{"formula": "Cu3Sr(01-15) surface", "sg": "No. 166", "xc": "ML-r2SCAN", "Ead of N using r²SCAN [eV]": -0.25}